A fitted model's guesses for possibly hypothetical materials.

[ML-DFT-r2SCAN] La2Ir2Al3 in C2/m: estimated E_g^SOC = 0.00 eV
[ML-DFT-r2SCAN] Y3Zn6Ga3NiPt2 in No. 156: imaginary dielectric function ε_2 (interband only) at 2 eV = 14.1
[ML-DFT-r2SCAN] AuZnBi in R-3m: elastic constant C44 = 16.3 GPa
[ML-DFT-r2SCAN] Zr3Bi2 in No. 127: reflectivity (633 nm) = 50.5 %
[ML-DFT-r2SCAN] SrLi3MnAs3 (10-14) in No. 148: isotropic part of the surface stress tensor (positive for tension) = 0.32 N/m
[ML-r²SCAN+rVV10] NbW2Te2Se4 in P3m1: total magnetic moment per atom = 0.027 μB/atom
[ML-r²SCAN shifted to the HSE06 gap] Tl2F3 in No. 2: estimated onset energy in excess of the band gap E_g = 0.166 eV
[ML-DFT-r2SCAN] Sr2Pd in No. 62: reflectivity (550 nm) = 52.4 %